Machine-learning estimates, not calculations

Cmcm HfGe2(001) on P-3m1 PtSe2(0001) by ML-estimated r2SCAN+rVV10 → interface separation energy 0.77 J m⁻²
hexagonal Ti2GaC(10-10) grown on tetragonal Nb3B2(100) by ML-estimated r2SCAN+rVV10 → interface separation energy 2.91 J m⁻²
orthorhombic RuSb2(010) grown on monoclinic HfS3(001) by ML-estimated r2SCAN+rVV10 → interface separation energy 0.28 J m⁻²
cubic CdTe(111)A grown on orthorhombic SrSi6N8(010) by ML-estimated r2SCAN+rVV10 → interface separation energy 0.93 J m⁻²
cubic Sc3InN(110) grown on fcc Cu(111) by ML-estimated r2SCAN+rVV10 → interface separation energy 2.33 J m⁻²
monoclinic Pd7Se2(100) grown on zircon-type CaCrO4(110) by ML-estimated r2SCAN+rVV10 (remark: this method failed a lab check: work of separation) → interface separation energy 0.61 J m⁻²
tetragonal Ta4N5(100) grown on cubic Ir(110) by ML-estimated r2SCAN+rVV10 → interface separation energy 3.97 J m⁻²
cubic TmAu(100) grown on oP10-CrB4(101) by ML-estimated r2SCAN+rVV10 → interface separation energy 3.43 J m⁻²